However they are worded, all statements below give machine-learned estimates of the named method's results, not calculations or measurements. Some random noise has been added.

Next is Se on P's site next to interstitial F in zinc-blende GaP (F-43m), where ML-predicted HSE06 hybrid DFT puts the binding energy E$_b$ (neutral pair from neutral constituents, positive if bound) at about 2.35 eV.
The binding energy (positive if they attract) (between neutral defects) obtained with ML-predicted HSE06 hybrid DFT for a Cl atom occupying an O lattice site adjacent to a Co atom occupying a Mg lattice site in cubic MgO (Fm-3m) is about 1.9 eV.
For reference, the ML-predicted HSE06 hybrid DFT association energy (neutral defects, positive means attraction) for a scandium dopant on a nitrogen site paired with a cobalt interstitial (Sc_N–Co_i) in sinoite (disilicon dinitride oxide) is about 5.25 eV.
In the case of interstitial Cr next to interstitial S in HfO2 (Pca21), the complex binding energy (neutral defects, positive means attraction) from ML-predicted HSE06 hybrid DFT is 3.7 eV.
This section concerns the antimony–nickel complex (Sb_As–Ni_i) in zinc-blende BAs, whose E_bind (neutral pair from neutral constituents, positive means attraction) in ML-predicted HSE06 hybrid DFT is 0.20 eV.
[ML-predicted HSE06 hybrid DFT] The complex binding energy for neutral defects (energy cost of separating the pair) for interstitial H next to interstitial vanadium in wurtzite BeO (P63mc) is 0.84 eV.
This section concerns Pd on Ge's site next to Ta on Ge's site in alpha-quartz GeO2 (P3121), whose binding energy (neutral defects, positive means attraction) in ML-predicted HSE06 hybrid DFT is about 4.4 eV.
The ML-predicted HSE06 hybrid DFT data give the complex binding energy for neutral pair from neutral constituents (energy released on pairing) for Au on Si's site next to interstitial Zr in HfSiO4 (I41/amd) as about 9.84 eV.
As for a pair made of a vacancy on the Ti sublattice and vanadium replacing Ti in anatase (titanium(IV) oxide), the pairing energy (neutral pair from neutral constituents, positive if bound) with ML-predicted HSE06 hybrid DFT comes out at 3.43 eV.
ML-predicted HSE06 hybrid DFT puts the pair binding energy (neutral defects, positive if bound) for indium-site bismuth next to indium-site platinum ($\mathrm{Bi_{In}}$–$\mathrm{Pt_{In}}$) in bixbyite indium(III) oxide (Ia$\bar{3}$) at -0.01 eV.
